formula & symmetry & functional & direct absorption edge (α = 1 μm⁻¹) [eV] \\
\hline
CsTe & R-3m & ML-r2SCAN+rVV10 shifted to the HSE06 gap & 2.17 \\
monoclinic O4 Rb1 Ru1 & P2₁/c & ML-r2SCAN shifted to the HSE06 gap & 1.82 \\
rhombohedral ordered K₀.₃₇₅Rb₀.₆₂₅H & R-3m & ML-r2SCAN+rVV10 shifted to the HSE06 gap & 3.88 \\
triclinic C₈H₇CoTaO₅ & P-1 & ML-r2SCAN+rVV10 shifted to the HSE06 gap & 3.56 \\
trigonal As1 Cl6 K1 Mn1 & P312 & ML-r2SCAN+U+rVV10 shifted to the HSE06 gap & 4.44 \\
cubic B1 Cl6 Li1 Tl2 & Fm-3m & ML-r2SCAN+rVV10 shifted to the HSE06 gap & 5.13 \\
orthorhombic Cd1 Co1 O4 Pt1 & Imma & ML-r2SCAN shifted to the HSE06 gap & 2.83 \\
monoclinic C3 O11 Tl4 W1 & C2/c & ML-r2SCAN shifted to the HSE06 gap & 4.40 \\